crystal	symmetry	system	theory	remark	result
amorphous Si0.7Y0.3O1.59N0.18 on monolayer MoTe2	-	-	ML-r2SCAN with hybrid band edges	a learned potential made the glass; this method failed a lab check	electron tunneling barrier 2.10 eV
aluminum silicon boron oxynitride glass (Al$_{0.6}$Si$_{0.26}$B$_{0.14}$O$_{1.011}$N$_{0.413}$)	-	-	ML-r2SCAN+rVV10	a learned potential made the glass	mass density (ρ) 2.86 g/cm3
SrS$_3$O$_9$	P2/c, no. 13	-	ML-HSE06	-	predicted energy band gap 4.91 eV
BiRb$_2$F$_6$	P3$_1$21, no. 152	neutral F vacancy defect, fluorine chemical potential at its upper limit	ML-r²SCAN	-	formation enthalpy 2.33 eV
TiTaCrIr	F-43m	-	ML-r²SCAN	-	bulk modulus K 249 GPa
β-AlGaO3/β-Al1.5Ga0.5O3 on β-In0.25Ga1.75O3(010)	-	-	an ML model of a dielectric-dependent hybrid + SOC	this method failed a lab check	conduction band offset E$_c$(β-Al$_{1.5}$Ga$_{0.5}$O$_3$) − E$_c$(β-AlGaO$_3$) 0.37 eV
In$_5$K$_3$Se$_5$	C222$_1$, no. 20	-	ML-r2SCAN+rVV10	-	bulk modulus K 24.8 GPa
Sc$_{0.55}$La$_{0.45}$O$_x$ glass	-	-	ML-r²SCAN	a learned potential made the glass	ε$_s$ 23.5
Fe$_2$H$_2$F$_6$	Fmmm, no. 69	-	ML-HSE06	-	predicted energy band gap 4.17 eV
amorphous Ta79Si14Ba7 oxide	-	-	ML-r2SCAN with HSE06's shift	a learned potential made the glass; this method failed a lab check	predicted optical gap E$_{opt}$ from Tauc extrapolation 4.77 eV
Pt$_8$Si$_3$	Pm-3m, no. 221	-	ML-r²SCAN	-	resistivity ρ at 300 K 44.0 uOhm cm
Co$_2$Si(001) (Pnma)/Zr$_2$N$_2$S(0001) (P6$_3$/mmc)	-	-	ML-r2SCAN+rVV10 with HSE06 band edges	this method failed a lab check	φ$_{Bn}$ 0.01 eV
SnSc$_4$O$_8$	Pnma, no. 62	-	ML-r²SCAN	-	predicted energy band gap 3.52 eV
tellurium aluminum bismuth oxynitride glass (Te$_{0.59}$Al$_{0.23}$Bi$_{0.18}$O$_{1.588}$N$_{0.138}$)	-	-	ML-r2SCAN+rVV10	a learned potential made the glass	mass density (ρ) 5.62 g/cm3
Zn8Ga	I4/mmm	-	ML-r²SCAN	-	bulk modulus K 80 GPa
Mn2RhO6	P-31m	-	ML-r²SCAN	-	predicted energy band gap 0.00 eV